{"formula": "Bi2Rh5Ga2P", "sg": "P4/mbm", "xc": "ML-r2SCAN", "Drude plasma frequency [eV]": 3.77}
{"formula": "Zn3Ir2Ru3", "sg": "Pmmn, No. 59", "xc": "ML-r2SCAN", "Drude plasma frequency [eV]": 3.88}
{"formula": "InGa9Al2", "sg": "P4/mmm", "xc": "ML-r2SCAN", "Drude plasma frequency [eV]": 9.44}
{"formula": "Sc4Ga2Ag3", "sg": "C2/m, No. 12", "xc": "ML-r2SCAN", "Drude plasma frequency [eV]": 2.77}
{"formula": "LuGaIn", "sg": "P63/mmc, No. 194", "xc": "ML-r2SCAN", "Drude plasma frequency [eV]": 4.49}
{"formula": "Y2Ni4AgSi3", "sg": "P-4m2, No. 115", "xc": "ML-r2SCAN", "Drude plasma frequency [eV]": 4.38}
{"formula": "LaPt2Zn3", "sg": "P4mm, No. 99", "xc": "ML-r2SCAN", "Drude plasma frequency [eV]": 4.92}
{"formula": "Pt6Ga8Sb", "sg": "R-3", "xc": "ML-r2SCAN", "Drude plasma frequency [eV]": 4.43}
{"formula": "SrMg3Ga", "sg": "P21/m, No. 11", "xc": "ML-r2SCAN", "Drude plasma frequency [eV]": 3.58}
{"formula": "Ca3Ni2Zn9", "sg": "Immm, No. 71", "xc": "ML-r2SCAN", "Drude plasma frequency [eV]": 4.37}
{"formula": "YZrRhCu", "sg": "P42/mnm, No. 136", "xc": "ML-r2SCAN", "Drude plasma frequency [eV]": 4.28}
{"formula": "MgPdPtZn", "sg": "F-43m, No. 216", "xc": "ML-r2SCAN", "Drude plasma frequency [eV]": 7.19}
{"formula": "VZnReNiPd2", "sg": "I4mm, No. 107", "xc": "ML-r2SCAN", "Drude plasma frequency [eV]": 3.98}
{"formula": "TiV6Co4Cu10Si3", "sg": "P4/mmm, No. 123", "xc": "ML-r2SCAN", "intraband plasma energy at the r2SCAN level [eV]": 2.43}
{"formula": "Hf12Zr8Sc2Ni3P5", "sg": "P4mm", "xc": "ML-r2SCAN", "Drude plasma frequency [eV]": 2.79}
{"formula": "La3InSn12", "sg": "P4/mmm, No. 123", "xc": "ML-r2SCAN", "Drude plasma frequency [eV]": 5.62}
{"formula": "CeNi2P6", "sg": "Immm, No. 71", "xc": "ML-r2SCAN", "Drude plasma frequency [eV]": 2.18}
{"formula": "AsSe5", "sg": "Cmmm, No. 65", "xc": "ML-r2SCAN+rVV10", "Drude plasma frequency [eV]": 4.68}
{"formula": "TaVTc2As2", "sg": "P4/m, No. 83", "xc": "ML-r2SCAN", "Drude plasma frequency [eV]": 2.84}
{"formula": "Ti2ScC2", "sg": "C2/m, No. 12", "xc": "ML-r2SCAN", "Drude plasma frequency [eV]": 2.83}
{"formula": "Y3Al7Co8Sn3Ru", "sg": "R-3m, No. 166", "xc": "ML-r2SCAN", "Drude plasma frequency [eV]": 2.39}
{"formula": "TiCoNi2", "sg": "P4/mmm, No. 123", "xc": "ML-r2SCAN", "Drude plasma frequency [eV]": 3.27}
{"formula": "NbRh4Ag4", "sg": "Amm2", "xc": "ML-r2SCAN", "Drude plasma frequency [eV]": 3.70}
{"formula": "LaTiSb", "sg": "I4/mmm, No. 139", "xc": "ML-r2SCAN", "Drude plasma frequency [eV]": 1.92}
{"formula": "Zr4AuIn", "sg": "C2/m", "xc": "ML-r2SCAN", "Drude plasma frequency [eV]": 3.46}
{"formula": "Mg7Bi3N2", "sg": "Cmmm, No. 65", "xc": "ML-r2SCAN+rVV10", "Drude plasma frequency [eV]": 3.15}
{"formula": "Ga2Tc2Ag2PdPt", "sg": "R-3m, No. 166", "xc": "ML-r2SCAN", "Drude plasma frequency [eV]": 4.48}
{"formula": "Y8Al3Ga24NiAu2", "sg": "P-4m2, No. 115", "xc": "ML-r2SCAN", "Drude plasma frequency [eV]": 3.32}
{"formula": "GaGe2S4", "sg": "Cmcm, No. 63", "xc": "ML-r2SCAN+rVV10", "Drude plasma frequency [eV]": 2.61}
{"formula": "SnGa2Bi2", "sg": "P4/mbm", "xc": "ML-r2SCAN+rVV10", "Drude plasma frequency [eV]": 6.79}
{"formula": "Ta4AlC2P", "sg": "P-6m2, No. 187", "xc": "ML-r2SCAN", "Drude plasma frequency [eV]": 4.57}
{"formula": "ScHf3Ru4", "sg": "Pmmm", "xc": "ML-r2SCAN", "Drude plasma frequency [eV]": 5.09}